Task: estimate the ML-DFT (r2SCAN) result for paired Al-on-Ti and Ti-on-Al antisites in hexagonal ordered TiAl0.5Ga0.5 (P6_3/mmc, hexagonal) (charge: 0).
Answer: formation energy of a pair of neighbouring anti-site defects 1.12 eV

Task: estimate the ML-DFT (r2SCAN) result for paired Ga-on-Ta and Ta-on-Ga antisites in orthorhombic TaGa2 (Immm, orthorhombic) (charge: 0).
Answer: formation energy of a pair of neighbouring anti-site defects 2.42 eV

Task: estimate the ML-DFT (r2SCAN) result for paired Fe-on-Mn and Mn-on-Fe antisites in rhombohedral Sc2Mn3Fe (R-3m, rhombohedral) (charge: 0).
Answer: formation energy of a pair of neighbouring anti-site defects -0.06 eV

Task: estimate the ML-DFT (r2SCAN) result for paired Al-on-Hf and Hf-on-Al antisites in triclinic AlHf2O3 (P-1, triclinic) (charge: 0).
Answer: formation energy of a pair of neighbouring anti-site defects 3.11 eV